{"compound": "Co(0001) on a Si-terminated W5Si3(110) (W5Si3 structure) substrate", "method": "ML-r²SCAN+rVV10", "remark": "this method failed a lab check", "work of separation [J/m²]": 3.8}
{"compound": "(100)-oriented LiSi3BO8 surface", "space_group": "P1, No. 1", "method": "ML-RPBE", "adsorption energy of O by RPBE [eV]": 2.3}
{"compound": "W", "space_group": "Im-3m", "system": "dilute Al solute", "method": "ML-r2SCAN", "heat of solution from its element [eV]": 0.0}
{"compound": "amorphous boron yttrium zirconium oxide (Y/(B+Y+Zr) = 0.34, Zr/(B+Y+Zr) = 0.09)", "method": "ML-r2SCAN", "remark": "a learned potential made the glass", "static dielectric constant": 11}
{"compound": "Au3Ga gate on a-ZrO2", "method": "ML-r2SCAN", "remark": "a learned potential made the glass", "unrelaxed work of separation [J/m²]": 1.0}
{"compound": "Ba5O", "space_group": "Cmcm", "system": "(100) surface", "method": "ML-RPBE", "adsorption energy of N by RPBE [eV]": -1.0}
{"compound": "Ti2Nb4Fe3C3", "space_group": "C2/c, No. 15", "method": "ML-r2SCAN", "energy of formation [eV/atom]": -0.4}
{"compound": "Ru3Hf gate on a-ZrO2, with 4.5 interfacial O atoms per nm²", "method": "ML-r2SCAN", "remark": "a learned potential made the glass", "unrelaxed work of separation [J/m²]": 3.7}
{"compound": "Zr2Si–InGaP2(001) interface", "method": "ML-r²SCAN with HSE06 band edges", "remark": "this method failed a lab check", "electron barrier [eV]": 0.8}
{"compound": "Mg15TlTe8Se8", "space_group": "Cm", "system": "(010) surface", "method": "ML-r2SCAN", "surface energy [J/m2]": 0.4}
{"compound": "bcc cobalt metal", "system": "Si at infinite dilution", "method": "ML-r2SCAN", "heat of solution from its element [eV]": -1.2}
{"compound": "CdPb2As2", "space_group": "R-3m, No. 166", "method": "ML-HSE06", "estimated band gap [eV]": 0.0}